Estimates, from a fitted model

Columns: ML-estimated shear modulus [GPa]; ML-estimated Debye characteristic temperature [kelvin]
Sn0.97Pd0.03O2 is 100, 547
CeFe2C2 is 78, 444
Ge0.8Co6.32W0.792Cr0.088 (Pm-3m) is 90, 423
TeRuS is 100, 404
Ta0.0981Nb0.8829B2 (P6/mmm) is 220, 813
TaTiNb2Se2S4 is 56, 317
La3AlC is 34, 240
Mn2CO4 is 40, 465
lead(IV) bromide (PbBr4) is 4.9, 102
Cd2O is 22, 205
Ta0.15Mo0.85 is 120, 421
Ga0.29Si0.71 is 51, 449
Mn0.02Mg0.98FeSbO4 is 56, 476
LiFeF4 is 34, 461
Ni0.74Fe0.18Zn0.0032Mg0.0768Al1.99S4 is 34, 388
CsS1.8139Te0.0561 (I4/mmm) is 6.6, 140
ScSi3 is 70, 589
Si1.2Ge0.8N2O is 80, 676
GdGe2Cl2 is 21, 227
Sr3Ca3GeO4 is 39, 370
SmTa is 30, 176
Ca6MoP2O14 is 40, 471
As1.9P0.1Fe4O9 is 42, 432
MnFe is 80, 448